{"formula": "C8H7NS6", "sg": "P-1", "xc": "ML-r²SCAN+rVV10", "hole effective mass [m0]": 4.5}